formula & symmetry & theory & remark & result \\
\hline
CdK$_2$GeSe$_4$ & I-42m, #121 & ML-DFT-r2SCAN & - & energy of formation -0.96 eV per atom \\
Be(0001) in contact with ε-TaN-type TaN(10−11) & - & ML-r2SCAN+rVV10 & this method failed a lab check & work of separation 2.87 J/m² \\
Bi$_4$Se$_3$S$_3$ & P-1, #2 & ML-r2SCAN+rVV10 & - & mean electron mass 0.32 electron masses \\
CaO$_2$(001) on CuGaSe$_2$(110) & - & ML-r2SCAN+rVV10 with HSE06 band edges & - & valence offset (film less substrate) -1.50 eV \\